Estimated by a model fitted to DFT

h-BN [P63/mmc], Mo on B's site next to Si on B's site by ML-predicted HSE (remark: shallow levels aren't counted) → (0/-1) CTL below the CBM 1.43 eV
c-Si, Pd–vacancy pair by ML-predicted HSE (remark: shallow levels aren't counted) → (-1/-2) CTL below the CBM 0.32 eV
alpha-Al2O3 [R-3c, no. 167], pair made of a Sc dopant on an Al site and a Te dopant on an O site by surrogate HSE (remark: shallow levels aren't counted) → (+3/+2) CTL below the CBM 7.31 eV
4H-SiC, pair made of a P dopant on a Si site and the C vacancy by estimated HSE (remark: shallow levels aren't counted) → (+2/+1) CTL below the CBM 2.17 eV
Si2N2O [Cmc21, no. 36], pair made of antisite O on the N sublattice and a Zr dopant on a Si site by ML-HSE (remark: shallow levels aren't counted) → (-1/-3) CTL below the CBM 0.58 eV
2H-WS2 [P63/mmc, no. 194], pair made of a Be dopant on a W site and the F interstitial by estimated HSE (remark: shallow levels aren't counted) → (-2/-3) CTL below the CBM 0.24 eV
rhombohedral perovskite LaAlO3, pair made of a B dopant on a La site and a Nb dopant on a La site by surrogate HSE (remark: shallow levels aren't counted) → (+3/+2) CTL below the CBM 5.12 eV
2H-AlN, pair made of a Mn dopant on an Al site and a S dopant on a N site by ML-predicted HSE (remark: shallow levels aren't counted) → (+2/+1) CTL below the CBM 4.98 eV
α-quartz SiO2 [P3221], N on O's site next to P on O's site by ML-predicted HSE (remark: shallow levels aren't counted) → (+2/+1) CTL below the CBM 6.06 eV
ferroelectric orthorhombic HfO2, pair made of a W dopant on a Hf site and a Zr dopant on a Hf site by ML-predicted HSE (remark: shallow levels aren't counted) → (0/-1) CTL below the CBM 1.25 eV
zircon-type HfSiO4, pair made of a La dopant on a Hf site and the Na interstitial by ML-HSE (remark: shallow levels aren't counted) → (+1/0) CTL below the CBM 6.99 eV
rutile GeO2 [P42/mnm], Ca on Ge's site next to Sb on Ge's site by surrogate HSE (remark: shallow levels aren't counted) → (0/-1) CTL below the CBM 2.78 eV
beta-Ga2O3 [C2/m], vacancy of O next to interstitial Ga by ML-predicted HSE (remark: shallow levels aren't counted) → (+5/+3) CTL below the CBM 2.71 eV
HfZrO4 [Pc, no. 7], pair made of a W dopant on a Hf site and the Be interstitial, compositionally ordered alloy by ML-HSE (remark: shallow levels aren't counted) → (-1/-2) CTL below the CBM 0.85 eV
zinc-blende CdTe [F-43m, no. 216], pair made of a Nb dopant on a Cd site and a Ta dopant on a Cd site by surrogate HSE (remark: shallow levels aren't counted) → (+2/+1) CTL below the CBM 0.42 eV
alpha-BeO, pair made of antisite O on the Be sublattice and a Ti dopant on a Be site by ML-predicted HSE (remark: shallow levels aren't counted) → (+1/0) CTL below the CBM 5.37 eV